Estimates for ideal, clean interfaces

YOF (0001) with a BaMoO3 (111) overlayer | ML-r²SCAN+rVV10 (remark: this method failed a lab check: work of separation) | separation work 0.88 J m-2
Sc2O2S (0001) with a B6As (0001) overlayer | ML-r²SCAN+rVV10 | separation work 2.08 J m-2
Fm-3m Co2FeAl(111) on I41/amd YSi2(001) | ML-r²SCAN+rVV10 | separation work 4.16 J m-2
V3Sb (110) with a Ti2Se (100) overlayer | ML-r²SCAN+rVV10 | separation work 4.28 J m-2
Si2N2O (100) with a La4Ti3O12 (0001) overlayer | ML-r²SCAN+rVV10 | separation work 1.09 J m-2
P21 HfZrO4(102) [ferroelectric hafnia (210)] on P3121 GeO2(10-10) | ML-r²SCAN+rVV10 | separation work 2.96 J m-2
Ta2C (01-11) with an IrO2 (100) overlayer | ML-r²SCAN+rVV10 | separation work 4.4 J m-2
Mo3Ga (100) with a LaNi2 (110) overlayer | ML-r²SCAN+rVV10 | separation work 3.58 J m-2
SrAl4O7 (100) with a PtGe (001) overlayer | ML-r²SCAN+rVV10 (remark: this method failed a lab check: work of separation) | separation work 0.68 J m-2
TiO2 (101) [I41/amd] with a trigonal La2O3 (0001) overlayer | ML-r²SCAN+rVV10 | separation work 1.49 J m-2
BAs (100) with a VN (100) overlayer | ML-r²SCAN+rVV10 (remark: this method failed a lab check: work of separation) | separation work 2.13 J m-2
Al (110) with a TaB2 (10-11) overlayer | ML-r²SCAN+rVV10 | separation work 2.14 J m-2
Cmcm HfTe5(010) on P63/mmc NiAs(10-11) | ML-r²SCAN+rVV10 | separation work 0.7 J m-2
PtAs2 (110) with a WC (10-10) overlayer | ML-r²SCAN+rVV10 (remark: this method failed a lab check: work of separation) | separation work 2.49 J m-2
Li2S (111) with an YGe3 (001) overlayer | ML-r²SCAN+rVV10 (remark: this method failed a lab check: work of separation) | separation work 0.7 J m-2
RbGeI3 (110) with a Nb5Ge3 (110) overlayer | ML-r²SCAN+rVV10 (remark: this method failed a lab check: work of separation) | separation work 1.5 J m-2
Ni (111) on ZrSi (111) | ML-r²SCAN+rVV10 (remark: this method has passed no lab check, and failed one on pairs that react) | ideal work of separation (W_sep) 3.78 J m-2
YCu5 (10-10) with a Ti2O (10-10) overlayer | ML-r²SCAN+rVV10 | separation work 3.87 J m-2
P63/mmc Ti(10-11) on Cmc21 MoP2(010) | ML-r²SCAN+rVV10 | separation work 4.69 J m-2
TaO2 (110) with a NbB (010) overlayer | ML-r²SCAN+rVV10 | separation work 2.8 J m-2
P4/nmm SrTiN2(001) on P-43m Cu3VS4(100) | ML-r²SCAN+rVV10 | separation work 1.41 J m-2
YPO4 (100) with a Ni3Sn4 (20-1) overlayer | ML-r²SCAN+rVV10 (remark: this method failed a lab check: work of separation) | separation work 0.5 J m-2
KO (010) with an YNiBi (100) overlayer | ML-r²SCAN+rVV10 | separation work 1.88 J m-2
CaF2 (110) with a ZrB12 (110) overlayer | ML-r²SCAN+rVV10 (remark: this method failed a lab check: work of separation) | separation work 1.22 J m-2
BeO (10-10) with a NdZn (110) overlayer | ML-r²SCAN+rVV10 (remark: this method failed a lab check: work of separation) | separation work 1 J m-2
SrTiO3 (110) with a Ni2B (101) overlayer | ML-r²SCAN+rVV10 (remark: this method failed a lab check: work of separation) | separation work 1.42 J m-2
La4Ti3O12 (10-14) with a Hf3Te2 (001) overlayer | ML-r²SCAN+rVV10 (remark: this method failed a lab check: work of separation) | separation work 0.36 J m-2
NiB (111) with an Ir (100) overlayer | ML-r²SCAN+rVV10 | separation work 4.94 J m-2
Ni (111) on Ta2Si (112) | ML-r²SCAN+rVV10 (remark: this method has passed no lab check, and failed one on pairs that react) | ideal work of separation (W_sep) 4.67 J m-2
Pb(111) on PbO(001) (litharge structure) | ML-r²SCAN+rVV10 (remark: this method failed a lab check: a work of adhesion's change between two substrates) | ideal work of separation (W_sep) 0.4 J m-2
CaSO4 (100) with a Ti2AlN (10-10) overlayer | ML-r²SCAN+rVV10 (remark: this method failed a lab check: work of separation) | separation work 0.46 J m-2
ScPd3 (111) with a FeNi3 (111) overlayer | ML-r²SCAN+rVV10 | separation work 3.62 J m-2